{"formula": "hexagonal V₄CoGaC₂", "sg": "P-6m2", "case": "(20-21) facet", "xc": "ML-BEEF-vdW, on RPBE's structures", "CO adsorption energy (BEEF-vdW) [eV]": -1.85}
{"formula": "YCo2P2", "sg": "I4/mmm", "case": "(107) surface", "xc": "an ML model of the study of adsorption in HSE06+D4 (starting from r2SCAN's structures)", "adsorption energy of chlorine from HSE06 with the D4 dispersion correction [eV]": -2.07}
{"formula": "hexagonal LaInO₃", "sg": "P6₃cm", "case": "(11-20) facet", "xc": "ML-RPBE", "adsorption energy of CH₃ calculated with the RPBE functional [eV]": 1.22}
{"formula": "CoIr3", "sg": "Pm-3m", "case": "(111) surface", "xc": "ML-RPBE", "E_ad of S using RPBE [eV]": -1.80}
{"formula": "rhombohedral FrRbS", "sg": "R-3m", "case": "(10-11) facet", "xc": "an ML model of the study of adsorption in HSE06+D4 (starting from r2SCAN+rVV10's structures)", "adsorption energy of sulfur from HSE06 with the D4 dispersion correction [eV]": -0.57}
{"formula": "monoclinic RbAg₃Sb₂", "sg": "C2/m", "case": "(100) facet", "xc": "an ML model of the study of adsorption in HSE06 (starting from r2SCAN's structures)", "ΔE_ads(H₂O) at the HSE06 level [eV]": -0.35}
{"formula": "hexagonal TiB₂", "sg": "P6/mmm", "case": "(11-20) facet", "xc": "ML-RPBE", "E_ad of O using RPBE [eV]": -1.96}
{"formula": "orthorhombic PrMgZn", "sg": "Pnma", "case": "(210) facet", "xc": "ML-BEEF-vdW, on RPBE's structures", "CO adsorption energy (BEEF-vdW) [eV]": -1.15}